# Surrogate-model predictions for real and hypothetical materials

hexagonal Be(0001)/cubic GaAs(111)B; ML-r2SCAN+rVV10 (remark: this method failed a lab check); work of separation W_sep 1.39 J/m2
I-42d ZnGeAs2(110) on P63/mmc InSe(0001); ML-r2SCAN+rVV10 (remark: this method failed a lab check); work of separation W_sep 0.22 J/m2